- amorphous Si0.92Ti0.08O1.22N0.52: ML-DFT-r2SCAN (remark: a learned potential made the glass) formation energy -2.27 eV/atom
- tetragonal Mg2Cd10AsP [P4/mmm], Mg vacancy hopping, path: the easiest: ML-r2SCAN on a learned potential's paths migration barrier 1.04 eV
- amorphous SiO2–Lu2O3 (85.7 mol% SiO2, 14.3 mol% Lu2O3): ML-r2SCAN+rVV10 (remark: a learned potential made the glass) Young's modulus 72 GPa
- monoclinic Ba3Zn2Al2F16 [P2_1]: ML-DFT-r2SCAN (remark: without LO-TO splitting) top optical phonon 660 cm⁻¹
- rhombohedral Ba6Ta3Ni2MoO18 [R3m]: ML-DFT-HSE06 estimated band gap 1.80 eV
- triclinic Cs2Li2FeO4 [P-1]: ML-r2SCAN+U hole mass 13.1 m_e
- ZrNbLa6 [P4/mmm], (101) surface: ML-r2SCAN+rVV10 work function 2.95 eV
- tetragonal Y6InZn [I4/mmm]: ML-DFT-r2SCAN estimated band gap 0.00 eV
- tetragonal LiThSbO [P4/nmm], at 300 K: ML-DFT-r2SCAN isotopically pure lattice thermal conductivity 6.0 W/(m K)
- orthorhombic Ca2SiH (132) [Cmcm]: ML-DFT-r2SCAN adsorption energy of OH by r2SCAN -2.08 eV
- cubic Ba2ZnNiW2O10 [Fm-3m]: ML-DFT-r2SCAN electronic permittivity by r2SCAN 4.85
- tetragonal NdPtAl3 [I4mm]: ML-PBEsol with spin–orbit coupling resistivity at 300 K 16.7 μΩ cm
- tetragonal BiAl(BO3)2 [I4/m]: ML-r2SCAN, quasi-harmonic to first order mean linear thermal expansion at 300 K by r2SCAN 6.1 10⁻⁶/K
- tetragonal Ag5AlS4 [I-4]: ML-r2SCAN+rVV10 energy of formation -0.39 eV per atom
- rhombohedral Li3Sc3HfSe8 [R-3m], point defect Co_Sc: ML-r2SCAN with HSE06 band edges (remark: further charges may be stable) transition level above valence band (+1/0) 0.21 eV
- orthorhombic Lu2W2O9 (100) [Cmce]: ML-DFT-r2SCAN ionization potential 8.05 eV
- rhombohedral YCuTe2 [R3m]: ML-DFT-PBEsol shear modulus 23.1 GPa
- monoclinic Na2TiSe3 [C2/c]: ML-DFT-HSE06 energy of formation -1.29 eV per atom
- orthorhombic LaLuS3 [Pnma]: ML-r2SCAN+rVV10 (remark: without LO-TO splitting) top optical phonon 337 cm⁻¹
- monoclinic Mg2Ta2O7 [C2/m]: ML-DFT-r2SCAN hole mass 2.44 m_e
- Pt44Zr41Cu9B6 glass: ML-DFT-r2SCAN (remark: a learned potential made the glass) density 11.85 g/cm³
- triclinic Sr2CaGa3Ge3N9 [P1]: ML-DFT-r2SCAN electronic permittivity by r2SCAN 5.15
- monoclinic Rb3Hf2P5S18 [Cc]: ML-DFT-HSE06 estimated band gap 3.16 eV
- P2/c MgWO4(010) on P21/m V2O5(001): ML-r2SCAN+rVV10 with HSE06 band edges valence offset (film less substrate) 1.57 eV